Machine-learning estimates for possibly hypothetical materials:

We ran ML-r2SCAN on La16Ni4Pd3Pt (space group P2_1/m, #11) and found that its reflectance (650 nm) is 62.0 %.
When MgSc3Ga2Ir2Rh (space group Immm) is calculated with ML-r2SCAN, the reflectance (650 nm) is 50.5 %.
When BaTa4O8 (space group P-6m2, #187) is calculated with ML-r2SCAN, the reflectance (650 nm) is 16.3 %.
We ran ML-r2SCAN on Zn6In2Si3AsRh12 (space group I4/mmm, #139) and found that its reflectance (650 nm) is 51.2 %.
When Mo2AuN (space group R3m, #160) is calculated with ML-r2SCAN, the reflectance (650 nm) is 58.7 %.
When HfRuRhGa (space group F-43m, #216) is calculated with ML-r2SCAN, the reflectance (650 nm) is 52.6 %.
When Ca2Y3Zn12Pd2Pt2 (space group C2/m) is calculated with ML-r2SCAN, the reflectance (650 nm) is 69.4 %.
We ran ML-r2SCAN on Li4YGe2 (space group P4_2/mnm, #136) and found that its reflectance (650 nm) is 43.7 %.
When Ru4Al3Ge (space group Pmmm, #47) is calculated with ML-r2SCAN, the reflectance (650 nm) is 34.1 %.
When Nb5W4Cr (space group P4/mmm) is calculated with ML-r2SCAN, the reflectance (650 nm) is 58.4 %.
When SrNb2Ru5B2 (space group Cmmm, #65) is calculated with ML-r2SCAN, the reflectance (650 nm) is 53.9 %.
We ran ML-r2SCAN+rVV10 on Ba2Zn2Sb3 (space group C2/m) and found that its reflectance (650 nm) is 40.6 %.
We ran ML-r2SCAN on Sb2Mg3Sn2 (space group R3m, #160) and found that its reflectance (650 nm) is 41.4 %.
We ran ML-r2SCAN on Zr5Zn2Pb (space group I4/mcm, #140) and found that its reflectance (650 nm) is 49.8 %.
We ran ML-r2SCAN on Ho2Mg3Si5 (space group Ibam, #72) and found that its reflectance (650 nm) is 56.6 %.
We ran ML-r2SCAN on InGa5Sn (space group P4/mmm, #123) and found that its reflectance (650 nm) is 89.0 %.